Approximate values: calculated results with some random noise added.

Here the mean segregation energy ΔE_seg per point defect for the Cu Σ3(111) grain boundary (structure 2, 6-fold supercell) with C at interstitial site 1 is given by approximate LDA (Quantum ESPRESSO, on a learned potential's structure) as about -0.28 eV.
Approximate r2SCAN (Ansatz, on a learned potential's structure, mesh ang: 32) puts the mean segregation energy ΔE_seg per point defect for the (10-15) ruthenium grain boundary containing an interstitial sulfur impurity in cavity 2 at -1.55 eV.
For an Ir Σ13(134) GB with Cl substituted for Ir at the open site, we find the approximate r2SCAN meta-GGA mean segregation energy ΔE_seg per point defect to be about -2.65 eV.
This section concerns a Σ19(331) grain boundary in Cu (structure 2) with O at interstitial site 2, whose mean segregation energy ΔE_seg per point defect in approximate r2SCAN meta-GGA is about -0.7 eV.
The mean segregation energy ΔE_seg per point defect for a (11-24) grain boundary in Ru with its tight atom taken out, according to approximate r2SCAN meta-GGA, is about -2.2 eV.
Method: approximate r2SCAN (Ansatz, on a learned potential's structure, mesh ang: 45); property: mean segregation energy ΔE_seg per point defect; structure: the F-doped Rh Σ19(331) grain boundary (large-volume substitutional site); value: -2.1 eV.
We report the approximate HSE06 (Ansatz, on a learned potential's structure, coarse mesh) mean segregation energy ΔE_seg per point defect for the (11-22) ruthenium grain boundary containing an interstitial oxygen impurity in cavity 3 as -0.05 eV.
Approximate r2SCAN (Ansatz, on a learned potential's structure, mesh ang: 32) predicts the mean segregation energy ΔE_seg per point defect for a Σ5(310) grain boundary in Cu with S in hole 1 and O for its roomy atom to be -1.3 eV.
If you need the mean segregation energy ΔE_seg per point defect for a Σ11(113) grain boundary in Rh with H in hole 1, approximate LDA (Quantum ESPRESSO, on a learned potential's structure) gives about -0.22 eV.
For a (20-23) grain boundary in ruthenium where O occupies void 1, S replaces the host atom at the spacious site and the compressed lattice site is vacant, we find the approximate r2SCAN meta-GGA mean segregation energy ΔE_seg per point defect to be -2.11 eV.
This section concerns the Ru (10-11) GB + 2 N (interstitial, sites 2 and 3), whose mean segregation energy ΔE_seg per point defect in approximate LDA (VASP, on a learned potential's structure, mesh ang: 32) is about -0.6 eV.
The approximate HSE06 (Ansatz, on a learned potential's structure, coarse mesh) result for the mean segregation energy ΔE_seg per point defect of a Σ27(115) CSL boundary in copper with an interstitial O atom in void 1 is -0.94 eV.
For a Σ5(210) grain boundary in Cu with O in hole 1 and O in hole 2, in a 2-fold cell, the mean segregation energy ΔE_seg per point defect at the approximate r2SCAN meta-GGA level of theory is about -1.1 eV.
The predicted mean segregation energy ΔE_seg per point defect for a Σ13(320) grain boundary in Mo, second form, with C in hole 1 and C in hole 2 and H in hole 3, using approximate r2SCAN meta-GGA, is about -1.82 eV.
